Surrogate-model predictions for real and hypothetical materials (not calculations):

formula	space group	method	remark	result
amorphous 52.2Y2O3-21.7Sc2O3-19.1ZrO2-7HfO2 (mol%)	-	ML-r²SCAN+rVV10	a learned potential made the glass	density (d) 5.10 g/cm3
amorphous Ge29As11Se22Te38	-	ML-hybrid DFT (HSE06)	a learned potential made the glass	estimated electronic band gap ignoring tail states 1.50 eV
BaCrHf	Pnma	ML-DFT (r2SCAN)	without LO-TO splitting	highest optical phonon frequency at Γ 231 1/cm
Rh6Bi5Ge	P-4m2	ML-DFT (r2SCAN)	-	estimated energy gap 0.00 eV
GaMnSi	I4mm	ML-HSE06 with spin-orbit coupling where it matters, averaged at 300 K, over all directions	-	average effective mass of holes with the HSE06 hybrid functional 0.96 mₑ
Fm-3m RbF(100) on P212121 Ag2SiO3(001)	-	ML-r²SCAN+rVV10 with HSE06 band edges	-	ΔEv (film relative to the substrate) -2.92 eV
Ti4MgN5	C2/m	ML-r²SCAN+rVV10	-	formation energy -1.89 eV/atom
Rh6Pt5Pd7Ga2	Immm	ML-DFT (r2SCAN)	-	formation energy -0.15 eV/atom
(114)-oriented Ti4HfC4 surface	I4/m	an ML model of the study of adsorption in HSE06 (starting from r²SCAN's structures)	-	hybrid-DFT (HSE06) adsorption energy for *H -1.16 eV
Fm-3m calcium(100)/Cm ScAl3N4(010) [wurtzite (11-20)]	-	ML-r²SCAN+rVV10 with HSE06 band edges	this method failed a lab check	n-type barrier height 2.03 eV
CaMg2BeIr3	P4/mmm	ML-r²SCAN, from the Fermi surface	-	⟨ωp⟩ 4.82 eV
(102)-oriented Ga2MgGeN4 surface	I-42m	ML-DFT (r2SCAN)	-	E_vac − E_VBM 5.31 eV